Provenance: each value below was estimated by a machine-learned model emulating the named method, and none was calculated or measured. Some random noise has been added.

Density functional theory with ML-estimated HSE06 puts the pair binding energy (neutral charge states, negative if unbound) for the first-neighbour pair formed by Fe at a site normally held by Cu and the Mn interstitial in cuprite Cu2O at 2.54 eV.
The value we adopt for the ML-estimated HSE06 pair binding strength (energy by which the neutral pair lies below its separate neutral constituents) of a single C interstitial and Re substituting for Mo in adjacent positions in the bulk 2H-MoS2 lattice is 1.2 eV.
For the Br-on-As substitution adjacent to F at an interstitial site in AlAs (F-43m), ML-estimated HSE06 gives the pairing energy (isolated neutral defects minus neutral pair, positive if bound) as about 2.2 eV.
If ML-estimated HSE06 is used for Cd on the Hf sublattice adjacent to the P-on-Hf substitution in polar orthorhombic HfO2, the resulting defect binding energy (pair and separate parts all uncharged, positive means bound) is 5.59 eV.
We report the ML-estimated HSE06 pair binding strength (energy by which the neutral pair lies below its separate neutral constituents) for the Fe_Ga substitutional defect in the first coordination shell of an extra Cr atom between lattice sites in wurtzite GaN as 2.5 eV.
